Neural-network predictions for materials that may not exist (not calculations)

Within ML-HSE06, a fluorine atom occupying a sulfur lattice site in SrS3 (strontium trisulfide) (space group Aea2, No. 41) (remark: further charges may be stable) is found to have an Ec − ε(0/−) of 1.69 eV.